We used a machine-learned model to estimate what the named method would give for every value below; these are not calculations or measurements. Some random noise has been added.

Here the dopant segregation energy for an extra S atom between lattice sites sitting between the ZrSi2 film and the Ge(100) surface (remark: an idealized interface) is given by surrogate r2SCAN as about -4.0 eV.
For the S_i defect at the SiGe(110) face beneath a layer of Hf5Ge3 (Mn5Si3 type) (remark: an idealized interface), the surrogate r2SCAN interfacial segregation energy is -2.1 eV.
Surrogate r2SCAN predicts the segregation energy (final minus initial energy as the dopant leaves the semiconductor interior for the best interface site) for Zr at an interstitial site at the interface of W on SiGe(110) (remark: an idealized interface) to be -2.8 eV.
For a substitutional N atom at the buried interface of Ru-covered SiGe(110) (remark: an idealized interface), the surrogate r2SCAN dopant segregation energy (positive if the dopant prefers the semiconductor interior to every interface site) is -2.2 eV.
The surrogate r2SCAN number for the best-site segregation energy of the YIr/Si(100) interface with C substituting for Si (remark: an idealized interface) is -0.04 eV.
We consider interstitial O at the interface between ScAl3 (Cu3Au type) and SiGe(100) (remark: an idealized interface), for which the surrogate r2SCAN segregation energy (energy change on moving the dopant from inside the semiconductor to its most stable interface site) is -2.01 eV.
System: the TiC (rock salt)/Si(111) heterointerface hosting an extra Na atom between lattice sites (remark: an idealized interface); functional: surrogate r2SCAN; segregation energy: about -1.3 eV.
With the surrogate r2SCAN functional, the best-site segregation energy (interface minus semiconductor interior) for the Hf2Au/Ge(110) heterointerface hosting an interstitial B atom (remark: an idealized interface) works out to -3.62 eV.
System: the VN/Si(100) heterointerface hosting the Zn_Si substitutional defect (remark: an idealized interface); functional: surrogate r2SCAN; segregation energy (final minus initial energy as the dopant leaves the semiconductor interior for the best interface site): -1.38 eV.
For the PdGa5 (relaxed from COD 1522867)/Si(110) interface with a single Mg atom replacing Si (remark: an idealized interface), the surrogate r2SCAN interfacial segregation energy is -2.27 eV.
Q: What is the surrogate r2SCAN segregation energy (dopant energy at the best interface site minus that inside the semiconductor) for a single Zn interstitial at the interface of Si(110) with an overlayer of Ru (remark: an idealized interface)? A: -1.7 eV.
[surrogate r2SCAN] The dopant segregation energy (positive if the dopant prefers the semiconductor interior to every interface site) for a single Sb atom replacing Si at the interface that SiGe(110) forms with VCoSi (relaxed from COD 8102916) (remark: an idealized interface) is about -0.7 eV.
For a system consisting of a single Sc interstitial in the interfacial region of YSe/Si(100) (remark: an idealized interface), the surrogate r2SCAN segregation energy (energy change on moving the dopant from inside the semiconductor to its most stable interface site) is -1.60 eV.
System: Au on Ge(111) with an extra Hf atom between lattice sites at the interface (remark: an idealized interface); functional: surrogate r2SCAN; solute segregation energy (energy with the dopant at its preferred interface site less that with it in the semiconductor): about -2.2 eV.
Within the surrogate r2SCAN approximation, the segregation energy (minimum dopant energy over interface sites minus its energy within the semiconductor) for the RhO2/SiGe(100) heterointerface hosting B on a host lattice site (remark: an idealized interface) takes the value -1.7 eV.
For the Se-on-Si substitution at an interface site in the PdGe/Si(111) stack (remark: an idealized interface), surrogate r2SCAN gives the energy of segregation (dopant at the optimal interface site minus dopant in the semiconductor) as -1.5 eV.
